Surrogate-model predictions

- Sc2O3 in Ia-3, Fe migration by the interstitial mechanism, bixbyite, charge 0: ML-predicted r²SCAN migration barrier 0.93 eV
- wurtzite GaN in P63mc, Lu on Ga's site next to interstitial Ga: ML-HSE complex binding energy for Lu_Ga (q = 0) + Ga_i (q = +1) → (Lu_Ga-Ga_i) (q = +1) (> 0 is attractive) 0.39 eV
- diamond cubic Si, chlorine–sulfur complex (Cl_Si–S_Si): ML-estimated HSE (remark: shallow levels aren't counted) (+/0) donor level above the valence band 0.98 eV
- quartz (SiO2) in P3221, aluminum–beryllium complex (Al_Si–Be_Si): surrogate HSE (remark: shallow levels aren't counted) (−/2−) double acceptor level above the valence band 3.2 eV
- 4H-SiC in P63mc, Cl on C's site next to S on Si's site: estimated HSE complex binding energy for Cl_C (q = -1) + S_Si (q = 0) → (Cl_C-S_Si) (q = -1) (> 0 is attractive) 2.12 eV
- ferroelectric orthorhombic HfO2, carbon–tungsten complex (C_O–W_Hf): ML-HSE complex binding energy for C_O (q = -2) + W_Hf (q = -4) → (C_O-W_Hf) (q = -6) (> 0 is attractive) -0.6 eV
- sinoite (Si2N2O), nitrogen–chlorine complex (N_O–Cl_i): surrogate HSE complex binding energy for N_O (q = 0) + Cl_i (q = +1) → (N_O-Cl_i) (q = +1) (> 0 is attractive) 1.27 eV
- zinc-blende CdTe in F-43m, vacancy of Cd next to interstitial C: ML-estimated HSE complex binding energy for Vac_Cd (q = -2) + C_i (q = 0) → (Vac_Cd-C_i) (q = -2) (> 0 is attractive) 0.39 eV
- wurtzite AlN in P63mc, arsenic–silicon complex (As_N–Si_Al): surrogate HSE complex binding energy for As_N (q = 0) + Si_Al (q = -1) → (As_N-Si_Al) (q = -1) (> 0 is attractive) 1.28 eV
- C in Fd-3m, As on C's site next to Cl on C's site: ML-predicted HSE complex binding energy for As_C (q = 0) + Cl_C (q = -2) → (As_C-Cl_C) (q = -2) (> 0 is attractive) 5.17 eV
- m-ZrO2, hafnium–cobalt complex (Hf_Zr–Co_i): estimated HSE complex binding energy for E_F = E_v + E_g/2 (> 0 is attractive) 0.01 eV
- CaF2 in Fm-3m, iodine diffusing interstitially, fluorite-type, 1+ charge state: ML-r²SCAN migration barrier 1.35 eV
- bixbyite In2O3 in Ia-3, beryllium–phosphorus complex (Be_In–P_In): estimated HSE (remark: shallow levels aren't counted) (3+/2+) triple donor level above the valence band 0.62 eV
- BN in F-43m, cobalt diffusing interstitially, zinc-blende, neutral charge state: estimated r²SCAN migration barrier 0.95 eV
- hexagonal La2O3 in P-3m1, aluminum–lutetium complex (Al_La–Lu_La): ML-HSE complex binding energy for Al_La (q = +1) + Lu_La (q = 0) → (Al_La-Lu_La) (q = +1) (> 0 is attractive) 0.07 eV
- diamond-cubic Ge in Fd-3m, boron–oxygen complex (B_Ge–O_Ge): ML-estimated HSE complex binding energy for B_Ge (q = -1) + O_Ge (q = +2) → (B_Ge-O_Ge) (q = +1) (> 0 is attractive) 0.59 eV
- β-Ga2O3, strontium–tungsten complex (Sr_Ga–W_Ga): ML-HSE (remark: shallow levels aren't counted) (0/−) acceptor level above the valence band 3.95 eV
- alpha-Al2O3, phosphorus–beryllium complex (P_Al–Be_i): ML-predicted HSE complex binding energy for neutral defects (> 0 is attractive) 3.21 eV
- zinc-blende GaAs in F-43m, Te on As's site next to interstitial K: ML-HSE complex binding energy for neutral defects (> 0 is attractive) -0.2 eV
- 2H-WSe2, rhenium–lithium complex (Re_W–Li_i): surrogate HSE complex binding energy for E_F = E_v + E_g/2 (> 0 is attractive) -0.46 eV
- argutite (GeO2), aluminum–silicon complex (Al_Ge–Si_O): ML-estimated HSE (remark: shallow levels aren't counted) (0/−) acceptor level above the valence band 2.65 eV
- ordered Hf0.5Zr0.5O2 in Pc, cadmium–silicon complex (Cd_Hf–Si_Hf), ordered alloy: estimated HSE complex binding energy for Cd_Hf (q = +1) + Si_Hf (q = +1) → (Cd_Hf-Si_Hf) (q = +2) (> 0 is attractive) 0.66 eV
- ZrSiO4 in I41/amd, palladium diffusing interstitially, zircon-type, neutral charge state: estimated HSE migration barrier 0.13 eV
- AlLaO3 in R-3c, beryllium diffusing interstitially, rhombohedral, 2+ charge state: ML-estimated r²SCAN migration barrier 1.43 eV